The numbers that follow are not calculations or measurements: all are machine-learned estimates of what the specified method would give. Some random noise has been added.

Estimated binding energy (cost of moving the two defects far apart, all species neutral) for bixbyite Y2O3 containing Te on the O sublattice and a single Ag interstitial as nearest neighbours (ML-predicted HSE06): about 0.0 eV.
The predicted binding energy for BAs with an interstitial Cu atom sitting right next to a single Sc interstitial (remark: all defects neutral), using ML-predicted HSE06, is 0.5 eV.
For an interface holding 1.1e15 atoms/cm² of C between Os(0001) and ZrO2-ended BaZrO3(001) (cubic perovskite structure) (remark: not checked against measurements), ML-predicted r2SCAN gives the relaxed work of separation as about 1.3 J/m2.
For the relaxed work of separation (cost per unit area of detaching the film, with the impurity on the more favourable face) of the Cu(111)/corundum-type Al2O3(0001) boundary decorated with Zr at 5.1 atoms per nm² (remark: this method failed a lab check: a work of adhesion's change between two substrates), ML-predicted r2SCAN+rVV10 yields 2.7 J/m2.
Note on an interface holding 11.5 atoms/nm² of N between Cu(111) and Zr-ended ZrB2(0001) (aluminium diboride structure) (remark: this method has passed no lab check, and failed one on pairs that react): work of separation (relaxed, with the impurity staying on whichever surface gives the lower energy) with ML-predicted r2SCAN+rVV10 is about 2.65 J/m².
The sequential binding energy (energy with which the preformed neutral cluster holds one further neutral interstitial) for the complex formed when the Ag_i defect joins the Te4V cluster in silicon, according to ML-predicted HSE06, is 1.20 eV.
